A fitted model's guesses (not simulated directly).

Bi4Si3O12(110) (I-43d)/MoTe2(0001) (P6_3/mmc) heterostructure by ML-r2SCAN+rVV10 with HSE06 band edges -> conduction offset (film less substrate) 1.7 eV
Fm-3m CeO2(111) on Fm-3m CdF2(111) by ML-r2SCAN+rVV10 with HSE06 band edges -> conduction offset (film less substrate) 0.3 eV
P63mc BeO(11-20) on I-42d CuInSe2(110) by ML-r2SCAN+rVV10 with HSE06 band edges -> conduction offset (film less substrate) 5.4 eV
P63mc InN(11-20) on Fd-3m Ge(110), fit 2 by ML-r2SCAN+rVV10 with HSE06 band edges -> conduction offset (film less substrate) -1.4 eV